Q: What does ML-r2SCAN give for orthorhombic LaRhAl$_2$ (Cmcm)?
A: The optical reflectivity R at 650 nm is 54 %.

Q: What does ML-r2SCAN give for tetragonal Nb$_4$NiAl (P4/mcc)?
A: The optical reflectivity R at 650 nm is 61 %.

Task: estimate the ML-r²SCAN+rVV10 result for orthorhombic Y$_4$Bi$_3$S (Cmmm).
Answer: optical reflectivity R at 650 nm 37 %

Q: What does ML-r²SCAN+rVV10 give for monoclinic SrLaAl$_2$Se$_4$ (P2/m)?
A: The optical reflectivity R at 650 nm is 23 %.

Q: What does ML-r2SCAN give for tetragonal WIn$_{14}$ (P4$_2$/mnm)?
A: The optical reflectivity R at 650 nm is 78 %.

Q: What does ML-r2SCAN give for orthorhombic Zr$_4$Al$_8$Ga$_3$Cu (Cmcm)?
A: The optical reflectivity R at 650 nm is 56 %.

Q: What does ML-r2SCAN give for orthorhombic La$_3$Ga$_{12}$P$_6$W$_2$ (Immm)?
A: The optical reflectivity R at 650 nm is 51 %.

Q: What does ML-r²SCAN+rVV10 give for tetragonal BaCuSe$_2$ (P4/nmm)?
A: The optical reflectivity R at 650 nm is 16 %.